Surrogate-model predictions

C2/c LiTa3O8 (110) grown on I-42d SiO2 (110)
functional: ML-r²SCAN+rVV10
W_sep: 1.11 J m-2

Pnma GeSe (001) grown on P42/mnm TiO2 (100)
functional: ML-r²SCAN+rVV10
W_sep: 0.44 J m-2

Pm-3m ScAl3(111) on Pm-3m YPt3(111)
functional: ML-r²SCAN+rVV10
W_sep: 3.91 J m-2

Ni (001)/LaOBr (001) (matlockite structure) interface
functional: ML-r²SCAN+rVV10
remark: this method failed a lab check: a work of adhesion's change between two substrates
W_sep: 0.66 J m-2

AgMg (110)/Al-ended Nb2AlC (0001) (211 MAX structure) interface
functional: ML-r²SCAN+rVV10
remark: this method has passed no lab check, and failed one on pairs that react
W_sep: 2.45 J m-2

R-3m PtTe(0001) on Fd-3m YNi2(100)
functional: ML-r²SCAN+rVV10
W_sep: 2 J m-2

Pnma Co2Si(100) on Pnma Pt3Ge2(100)
functional: ML-r²SCAN+rVV10
W_sep: 3.9 J m-2

P63/mmc Ru (0001) grown on Pm-3n Nb3Au (110)
functional: ML-r²SCAN+rVV10
W_sep: 5.44 J m-2

Fd-3m LaRu2 (111) grown on Fm-3m Co2MnGa (100)
functional: ML-r²SCAN+rVV10
W_sep: 3.31 J m-2

Pm-3m ZrRu (111) grown on Pm-3m HoTl (111)
functional: ML-r²SCAN+rVV10
W_sep: 3.42 J m-2

Fm-3m Co2MnSi (110) grown on P4/mmm TiAl (110)
functional: ML-r²SCAN+rVV10
W_sep: 3.83 J m-2

Pmn21 Cu2MgSiS4 (010) grown on Cmce KO (110)
functional: ML-r²SCAN+rVV10
W_sep: 0.67 J m-2

R-3m Bi2Te2S (0001) grown on P63mc GaN (10-10)
functional: ML-r²SCAN+rVV10
W_sep: 0.42 J m-2

Fd-3m C (111) grown on P-31m SrSb2O6 (11-20)
functional: ML-r²SCAN+rVV10
W_sep: 0.73 J m-2

P63/mmc Hf (10-10) grown on Pbcn MgNb2O6 (110)
functional: ML-r²SCAN+rVV10
remark: this method failed a lab check: work of separation
W_sep: 3.09 J m-2

Fm-3m Pt (110) grown on Pbcn Mo2C (101)
functional: ML-r²SCAN+rVV10
W_sep: 5.08 J m-2

I4/mmm VNi3 (001) grown on Fm-3m Ac (100)
functional: ML-r²SCAN+rVV10
W_sep: 2.87 J m-2

Im-3m Na(111) on P42/mnm MoO2(001)
functional: ML-r²SCAN+rVV10
W_sep: 1.21 J m-2

Pnma TiB (210) grown on P6/mmm TaB2 (10-11)
functional: ML-r²SCAN+rVV10
W_sep: 3.74 J m-2

R-3m RbSmS2 (0001) grown on P63/mmc MoTe2 (0001)
functional: ML-r²SCAN+rVV10
W_sep: 0.24 J m-2

Pm-3m PrMg (110) grown on P4mm BaTiO3 (100)
functional: ML-r²SCAN+rVV10
remark: this method failed a lab check: work of separation
W_sep: 2.39 J m-2

C2/m CoGe (110) grown on P-3m1 BaMg2Sb2 (0001)
functional: ML-r²SCAN+rVV10
remark: this method failed a lab check: work of separation
W_sep: 1.64 J m-2

Pm-3m LiTl (110) grown on P-3m1 TiTe2 (0001)
functional: ML-r²SCAN+rVV10
W_sep: 0.81 J m-2

I4/mmm TiGa3 (101) grown on Fm-3m Ir (100)
functional: ML-r²SCAN+rVV10
W_sep: 5.15 J m-2

I41md TaP(001) on Pnma PtSi(100)
functional: ML-r²SCAN+rVV10
W_sep: 4.08 J m-2

La (001)/Li2CO3 (001) (zabuyelite structure) interface
functional: ML-r²SCAN+rVV10
remark: this method failed a lab check: a work of adhesion's change between two substrates
W_sep: 0.43 J m-2

P21212 Pd7Se4 (100) grown on Pna21 CdP2 (100)
functional: ML-r²SCAN+rVV10
remark: this method failed a lab check: work of separation
W_sep: 1.62 J m-2

Pm-3m YB6 (111) grown on P21/c MoO2 (10-1)
functional: ML-r²SCAN+rVV10
W_sep: 2.23 J m-2

Im-3m W (110) grown on I4/m Nb4N5 (100)
functional: ML-r²SCAN+rVV10
W_sep: 3.18 J m-2

Fm-3m ThN (100) grown on Im-3m Na (110)
functional: ML-r²SCAN+rVV10
W_sep: 0.54 J m-2

Fm-3m Co(110) on P-3m1 Rb2PtC2(10-10)
functional: ML-r²SCAN+rVV10
remark: this method failed a lab check: work of separation
W_sep: 0.36 J m-2

P42/n Hf3Ge (100) grown on P63/mmc Tb (10-10)
functional: ML-r²SCAN+rVV10
W_sep: 3.06 J m-2